Predictions of a model fitted to DFT for known or invented materials (not first-principles results).

compound & space group & theory & m$_{e}$* along c [m_0] \\
\hline
Ba$_{2}$H$_{4}$LiLuO$_{2}$ & Imma & ML-r2SCAN & 0.77 \\
orthorhombic InO$_{3}$Y & - & ML-r2SCAN & 0.38 \\